Estimates, from a fitted model

Columns: ML-estimated workfunction [eV]; ML-estimated Debye temperature Θ_D [K]
Se$_{0.8}$Te$_{0.2}$, 5.01 157
La$_{0.12}$Sr$_{0.88}$B$_6$, 2.90 809
OsGe2, 4.90 383
Cs$_2$Nb$_7$, 2.71 159
La$_{0.84}$Ce$_{0.16}$B$_{6.09}$, 2.47 721